Estimated by a model fitted to DFT

trigonal TiTe2(0001)/orthorhombic TiSi(110) junction by estimated r²SCAN+rVV10 -> ideal work of separation (W_sep) 0.74 J/m^2
Pm-3m ZrRu(110) on Fd-3m YRh2(111) by estimated r²SCAN+rVV10 -> ideal work of separation (W_sep) 3.48 J/m^2
Cmc21 MoP2(111) on P4/mmm MnPd(110) by estimated r²SCAN+rVV10 -> ideal work of separation (W_sep) 2.7 J/m^2
cubic TiRu(111)/hexagonal NbN(10-10) junction by estimated r²SCAN+rVV10 -> ideal work of separation (W_sep) 3.38 J/m^2